Estimated by a model fitted to DFT

{"compound": "orthorhombic TiSi (001)/tetragonal CoPt (001) interface", "method": "ML-r2SCAN+rVV10", "work of separation [J/m²]": 4.14}